Estimated by a model fitted to DFT

| Crystal | Theory | Work of separation [J/m²] |
|---|---|---|
| YB12 (100) deposited on TaN (10-11) (P-62m) | ML-predicted r2SCAN+rVV10 | 3.3 |